CoIn2O6Ta (I4/mmm, #139), absolute temperature 300 K | ML-r2SCAN+U | frequency below which heat is carried (50%): 55.9 cm-1
Ca5MgS2Se6Zr (C2/m, #12) | ML-r2SCAN+rVV10 | vibrational free energy (200 K): 8.0 meV/atom